# A fitted model's guesses for real and hypothetical materials

crystal	theory	remark	electron barrier [eV]
GaN/a-Ti₀.₉Zn₀.₁O₁.₉ interface	ML-r²SCAN with hybrid band edges	a learned potential made the glass; this method failed a lab check	0.68
GaP/a-Zr₀.₇Ta₀.₃O₂.₁₅ interface	ML-r²SCAN with hybrid band edges	a learned potential made the glass; this method failed a lab check	0.87
4H-SiC/a-Sn₀.₇Si₀.₃O₂ interface	ML-r²SCAN with hybrid band edges	a learned potential made the glass; this method failed a lab check	-1.26
1L-MoSe₂/a-Y₂Hf₂O₇ interface	ML-r²SCAN with hybrid band edges	a learned potential made the glass; this method failed a lab check	2.64
GaN/a-Y₀.₈Sr₀.₂O₁.₂N₀.₁₃ interface	ML-r²SCAN with hybrid band edges	a learned potential made the glass; this method failed a lab check	1.23
amorphous B0.6Ge0.4O1.7 on GaN	ML-r²SCAN with hybrid band edges	a learned potential made the glass; this method failed a lab check	2.73
1L-MoTe₂/a-Hf₀.₆Zr₀.₄O₂ interface	ML-r²SCAN with hybrid band edges	a learned potential made the glass; this method failed a lab check	1.55
1L-MoTe₂/a-BaO interface	ML-r²SCAN with hybrid band edges	a learned potential made the glass; this method failed a lab check	2.16
GaN/a-Ga₀.₆Er₀.₄O₁.₀₉N₀.₂₇ interface	ML-r²SCAN with hybrid band edges	a learned potential made the glass; this method failed a lab check; 4f levels left out	0.66
Ge/a-Al₀.₈Si₀.₂O₀.₉₇N₀.₄₂ interface	ML-r²SCAN with hybrid band edges	a learned potential made the glass; this method failed a lab check	2.65
GaN/a-Sm₀.₉Sc₀.₁O₁.₅ interface	ML-r²SCAN with hybrid band edges	a learned potential made the glass; this method failed a lab check; 4f levels left out	1.25
3C-SiC/a-Ga₀.₇Sc₀.₃O₁.₅ interface	ML-r²SCAN with hybrid band edges	a learned potential made the glass; this method failed a lab check	0.88
GaP/a-Ta₀.₉Nb₀.₁O₂.₁₄N₀.₂₄ interface	ML-r²SCAN with hybrid band edges	a learned potential made the glass; this method failed a lab check	0.40
1L-MoSe₂/a-Ge₀.₈Mg₀.₂O₁.₈ interface	ML-r²SCAN with hybrid band edges	a learned potential made the glass; this method failed a lab check	0.34
amorphous CdO on GaAs	ML-r²SCAN with hybrid band edges	a learned potential made the glass; this method failed a lab check	-1.15
GaN/a-Zr₀.₈Lu₀.₂O₁.₃₈N₀.₃₅ interface	ML-r²SCAN with hybrid band edges	a learned potential made the glass; this method failed a lab check	0.90
amorphous Tb2Ti2S7 on GaN	ML-r²SCAN with hybrid band edges	a learned potential made the glass; this method failed a lab check; 4f levels left out	0.65
amorphous Be0.5Nb0.5O1.5N0.17 on GaN	ML-r²SCAN with hybrid band edges	a learned potential made the glass; this method failed a lab check	0.81
1L-MoS₂/a-Hf₀.₇Ta₀.₃O₂.₁₅ interface	ML-r²SCAN with hybrid band edges	a learned potential made the glass; this method failed a lab check	1.83
4H-SiC/a-Al₀.₈Mg₀.₂O₁.₄ interface	ML-r²SCAN with hybrid band edges	a learned potential made the glass; this method failed a lab check	0.84
4H-SiC/a-Eu₀.₈Zn₀.₂O₁.₄ interface	ML-r²SCAN with hybrid band edges	a learned potential made the glass; this method failed a lab check	-0.09
GaN/a-Al₀.₆Pr₀.₄O₁.₂₉N₀.₁₄ interface	ML-r²SCAN with hybrid band edges	a learned potential made the glass; this method failed a lab check; 4f levels left out	1.89
Si/a-Nd₀.₉Bi₀.₁O₁.₅ interface	ML-r²SCAN with hybrid band edges	a learned potential made the glass; this method failed a lab check; 4f levels left out	1.36
1L-WS₂/a-MgO interface	ML-r²SCAN with hybrid band edges	a learned potential made the glass; this method failed a lab check	2.62